Learned estimates of DFT results for materials that may not exist (not first-principles results).

ML-r²SCAN+U gives AlMnGaO5 (Pbam, no. 55) a K0 of 208 GPa.

ML-r²SCAN gives ZrSc3O6 (P21/m, no. 11) a K0 of 197 GPa.

ML-LDA gives MoZrSi (Pnma, no. 62) a K0 of 201 GPa.

ML-r²SCAN gives Al3Au6La (P1, no. 1) a K0 of 107 GPa.

ML-r²SCAN predicts that Nd5Rb3Cs2Te4O6 (R3, no. 146) has a K0 of 37.0 GPa.

ML-r²SCAN predicts that ZnPtPdNi (F-43m, no. 216) has a K0 of 192 GPa.

ML-r²SCAN gives Sc4Nb2AsH2S5 (P-1) a K0 of 92 GPa.

ML-r²SCAN gives Cd4Al6O12S (I-43m) a K0 of 113 GPa.

ML-r²SCAN+rVV10 predicts that Ti4BiU2Te (P2/m) has a K0 of 95 GPa.

ML-r²SCAN+U+rVV10 gives Ni3(AsO4)2 (Cmce) a K0 of 154 GPa.

ML-r²SCAN predicts that Pd10AgNbMn3Ca (P4/mmm, no. 123) has a K0 of 140 GPa.

ML-r²SCAN+rVV10 gives Zr2At4WSe2 (P21, no. 4) a K0 of 23.0 GPa.